Neural-network predictions for known or invented materials (not first-principles results):

ML-DFT-r2SCAN gives Tc$_{3}$CrBi$_{2}$BaRbO$_{12}$ in R3 a bulk modulus of 140 GPa.